Surrogate-model predictions

Q: What does surrogate r²SCAN+rVV10 give for the C15 ScNi2 (110)/α-Ti2Se (100) interface?
A: The work of interfacial separation is 3.55 J/m2.